Estimates, from a fitted model

# ML-estimated second-order elastic constant C44 [GPa]; ML-estimated thermal conductivity [W/(cm K)]; ML-estimated compression modulus [GPa]; ML-estimated Debye temperature θ_D [K]; ML-estimated Young's modulus [gigapascals]
erbium orthoniobate (ErNbO4): 55 0.029 180 430 173
Ag0.99Au0.01 (Fm-3m, cubic): 47.7 4.2 104 220 84
B2CF2 (P-3m1, trigonal): 9.6 0.14 24.0 420 46.4
Fe1.67Cr0.33O3: 79 0.075 204 580 205
LiBrO3: 18.0 0.014 30.4 320 48.0
Ho2Zr2O7 (Fd-3m): 91 0.019 170 510 232
CeO6: 12.3 0.025 27.3 260 40.7
Ga0.943O0.25Se0.75: 16.6 0.041 41.0 230 54
HfH0.16B1.84: 236 0.75 247 670 494
PtNiMg: 62 0.32 149 290 162
Ge0.98Sn0.02O2: 70 0.28 109 530 170
Ni2LuCO2: 48.4 0.13 166 350 175
Ga2LiCs3F10: 12.7 0.011 25.7 230 34.1
SrBrI: 10.7 0.0074 25.4 160 29.2
RbH3C3N3ClO3: 7.5 0.012 16.0 270 22.6
NiK3: 1.69 0.36 7.0 120 6.0